Estimates, from a fitted model

For each compound: ML-estimated energy gap [electronvolts]; ML-estimated Debye characteristic temperature [K]; ML-estimated volume modulus [GPa]
Rb$_{10}$S$_{13}$Sb$_4$Zn$_2$ = 2.74 170 18.0
Ba$_{0.94}$La$_{0.06}$PbO$_3$ = 1.76 336 122
Ba3Sb6PbSe13 = 0.99 170 29.2
tetragonal AgCuHgS$_4$Si (I-4) = 1.81 240 71
In$_{0.5}$P$_{0.5}$Ga$_{0.1}$As$_{0.9}$ = 0.90 251 54
Sn$_{0.997}$S$_{0.7}$Se$_{0.3}$ = 1.02 210 36.0
SrFe4Cu3O12 = 0.23 568 192
BiS0.38Se0.62I = 1.32 131 23.6